| compound | symmetry | system | method | remark | acceptor level (0/1-) above E_v [eV] |
|---|---|---|---|---|---|
| triclinic Rb2Bi2Te4S | P-1, No. 2 | tellurium-on-sulfur antisite (Te_S) | ML-HSE06 | further charges may be stable | 1.19 |
| Se | P3121 | interstitial H | ML-HSE06 | further charges may be stable | 0.91 |
| hexagonal GaS | P6_3/mmc, No. 194 | fluorine-for-sulfur substitution (F_S) | ML-r2SCAN+rVV10 with HSE06 band edges | further charges may be stable | 1.35 |
| tetragonal AgInPtS4 | I-4, No. 82 | silver-on-indium antisite (Ag_In) | ML-r2SCAN with HSE06 band edges | further charges may be stable | 0.56 |